Estimates, from a fitted model

Each compound, then its ML-estimated characteristic Debye temperature [kelvins]
HfRu2Mo: 314
Pt0.2Au0.8 (Fm-3m, #225): 179
Ni0.85V1.9Cr0.1Se4: 271
K2PrTeCl9: 167
YbAu2C2: 198
Nb0.208Zr0.624B2: 873
SeF4: 184
MgAg6BiPd5: 220
Tb2Zn3Cu9P7 (P-6, #174): 329
BaTi2Mn2O: 311
Yb2Ni3Si5: 387
P0.95Pt0.05: 408
Rb8Ba3Te6In2Se4: 142
Nd3ScO6: 417
Ho0.96Dy0.04VB4: 795
IrGeAu: 218
Na2Ni: 214
YRu3Ge2: 384
Ca0.53Fe0.47O: 438
ZrNi2Au: 297
Ba4Rh3Te10: 171
Co2Bi: 225
RbNa3ZnCu3F12: 361
Ir0.96Cu0.04O2: 419